These calculated values have been blurred a little, so none is exact

{"formula": "zinc-blende ZnS", "sg": "F-43m", "case": "silicon interstitial migration, 4+ charge state", "xc": "approximate DFT-HSE06", "remark": "In r2SCAN a form with the displaced host atom further from the guest, or the host further rearranged, lies up to 0.5 eV below the lowest compact form", "migration energy (Em) for three-dimensional transport [eV]": 2.56}
{"formula": "SiC", "sg": "F-43m", "case": "Na migration by the interstitial mechanism, 3C, charge +1", "xc": "approximate DFT-r2SCAN", "migration energy (Em) for three-dimensional transport [eV]": 2.41}
{"formula": "rhombohedral lanthanum aluminum oxide", "sg": "R-3c", "case": "tin interstitial migration, neutral charge state", "xc": "approximate DFT-HSE06", "remark": "r2SCAN's barrier changed by -0.60 eV from the smaller supercell to the larger, so it may not be converged in the cell's size", "migration energy (Em) for three-dimensional transport [eV]": 1.39}
{"formula": "aluminium arsenide", "case": "gold interstitial migration, 1- charge state", "xc": "approximate DFT-HSE06", "migration energy (Em) for three-dimensional transport [eV]": 0.52}
{"formula": "rock-salt titanium monocarbide", "sg": "Fm-3m", "case": "V_C-mediated O_C diffusion", "xc": "approximate DFT-r2SCAN", "migration energy (Em) for three-dimensional transport [eV]": 2.92}
{"formula": "gallium(III) phosphide", "case": "sodium interstitial migration, 1+ charge state", "xc": "approximate DFT-r2SCAN", "migration energy (Em) for three-dimensional transport [eV]": 1.41}
{"formula": "anatase titania", "sg": "I4_1/amd", "case": "vanadium interstitial migration, 5+ charge state", "xc": "approximate DFT-r2SCAN", "migration energy (Em) for three-dimensional transport [eV]": 1.62}
{"formula": "bulk 2H-tungsten disulphide", "sg": "P6_3/mmc", "case": "titanium interstitial migration, 1+ charge state, unpaired electrons: 3", "xc": "approximate DFT-r2SCAN", "migration energy barrier Em parallel to the (0 0 1) plane [eV]": 0.13}
{"formula": "ordered crystalline indium gallium zinc oxide", "sg": "P2/m", "case": "argon interstitial migration, neutral charge state", "xc": "approximate DFT-r2SCAN", "Em along [0 1 0] [eV]": 0.99}
{"formula": "aluminium nitride", "case": "vanadium interstitial migration, 2+ charge state, unpaired electrons: 3", "xc": "approximate DFT-r2SCAN", "remark": "r2SCAN's barrier changed by +0.47 eV from the smaller supercell to the larger, so it may not be converged in the cell's size", "migration energy barrier Em parallel to the (0 0 1) plane [eV]": 2.1}
{"formula": "β-gallia", "sg": "C2/m", "case": "V_O-mediated N_O diffusion, 1- charge state", "xc": "approximate DFT-r2SCAN", "Em along [0 1 0] [eV]": 3.58}
{"formula": "monoclinic zirconium oxide", "sg": "P2_1/c", "case": "tungsten interstitial migration, 6+ charge state", "xc": "approximate DFT-HSE06", "remark": "r2SCAN's barrier changed by -0.81 eV from the smaller supercell to the larger, so it may not be converged in the cell's size; The r2SCAN search in 96 sites also met a path whose top is at only about 2.0 eV", "Em along [1 0 1] [eV]": 2.01}
{"formula": "orthorhombic nickel monosilicide", "sg": "Pnma", "case": "helium interstitial migration", "xc": "approximate DFT-r2SCAN", "Em along [0 1 0] [eV]": 0.7}
{"formula": "SiGe", "sg": "F-43m", "case": "Zr migration by the interstitial mechanism, ordered zinc-blende, charge 0, unpaired electrons: 2", "xc": "approximate DFT-HSE06", "migration energy (Em) for three-dimensional transport [eV]": 1.84}